Surrogate-model predictions

Formula & Symmetry & Case & Functional & Result \\
\hline
beta-Si3N4 & - & 1NN complex of substitutional Ca on the Si site with Mg substituting for Si & ML-predicted HSE06 & binding energy, neutral complex from neutral partners 1.92 eV \\
polar orthorhombic HfO2 & - & nearest-neighbor pair of interstitial carbon and a niobium atom occupying a hafnium site & ML-predicted HSE06 & binding energy for Nb_Hf(0) + C_i(-2) → Nb_Hf–C_i(-2) 0.93 eV \\
wurtzite AlN & - & single In atom replacing Al next to Ta on the Al sublattice & surrogate HSE06 & binding energy (positive if they attract) (between neutral defects) 0.15 eV \\
diamond cubic Si & - & interstitial Fe beside Te in place of one Si atom & estimated HSE06 & energy lowering upon pairing, Te_Si(+1) + Fe_i(0) → Te_Si–Fe_i(+1) 0.31 eV \\
anatase (TiO2) & - & 1NN complex of the Sn-on-Ti substitution with a single O vacancy & ML-HSE06 & binding energy, neutral complex from neutral partners 0.06 eV \\
β-Ga2O3 & - & substitutional Zr on the Ga site adjacent to one C atom in an interstitial position & estimated HSE06 & binding energy (positive if they attract) (Zr_Ga(+1) + C_i(0) → Zr_Ga–C_i(+1)) 0.25 eV \\
monoclinic ZrO2 & - & Cl on O's site next to Te on O's site & ML-predicted HSE06 & binding energy at E_F = the host's own trapped hole's level -0.98 eV \\
4H-SiC & P63mc & C on Si's site next to Cl on Si's site & surrogate HSE06 & binding energy (positive if they attract) (between neutral defects) 0.83 eV \\
rutile GeO2 & - & complex of a Li atom occupying a Ge site and a N atom at an interstitial site & ML-predicted HSE06 & binding energy (positive if they attract) (Li_Ge(-3) + N_i(+1) → Li_Ge–N_i(-2)) 2.44 eV \\
zinc-blende SiGe & F-43m & substitutional As on the Si site adjacent to substitutional Mg on the Si site, an ordered alloy & estimated HSE06 & binding energy (positive if they attract) (As_Si(+1) + Mg_Si(-1) → As_Si–Mg_Si(0)) 0.39 eV \\
wurtzite GaN & P63mc & 1NN complex of the N interstitial with Cd on the Ga sublattice & ML-estimated HSE06 & energy released by the reaction Cd_Ga(0) + N_i(+2) → Cd_Ga–N_i(+2) 1.79 eV \\
θ-Al2O3 & - & Cl on the O site next to a Cr interstitial & ML-estimated HSE06 & binding energy associated with Cl_O(+1) + Cr_i(0) → Cl_O–Cr_i(+1) 0.37 eV \\
cubic BN & - & substitutional As on the B site directly beside an interstitial F atom & estimated HSE06 & energy released by the reaction As_B(+2) + F_i(-1) → As_B–F_i(+1) 2.17 eV \\
rutile SnO2 & - & complex of F on the O site and a Na_i interstitial & surrogate HSE06 & pair binding energy at total charge +2 -0.32 eV \\
alpha-quartz SiO2 & P3221 & Ba_Si substitutional defect directly beside As occupying one O site & ML-estimated HSE06 & complex binding energy, As_O(0) + Ba_Si(-1) → As_O–Ba_Si(-1) 4.32 eV \\
zinc-blende GaAs & - & interstitial F adjacent to Cu occupying one Ga site & ML-predicted HSE06 & charge-conserving binding energy for Cu_Ga(-1) + F_i(-1) → Cu_Ga–F_i(-2) -0.06 eV \\